Estimates for ideal, clean interfaces

| Compound | Method | Remark | Work of separation [J m⁻²] |
|---|---|---|---|
| Fm-3m CoSi2(111) on C2/c Y2GeO5(20-1) | ML-estimated r2SCAN+rVV10 | this method failed a lab check: work of separation | 1.24 |